Surrogate-model predictions

- α-quartz silica, barium–fluorine defect pair (Ba_Si–Fᵢ): ML-predicted HSE06 (remark: shallow levels aren't counted) ε(−/2−) − Ev 3.87 eV
- rutile germania (P4₂/mnm), phosphorus–nitrogen defect pair (P_O–Nᵢ): estimated HSE06 Eb for (P_O-Nᵢ)× formed from P_O× + Nᵢ× (energy cost of separating the pair) 1.48 eV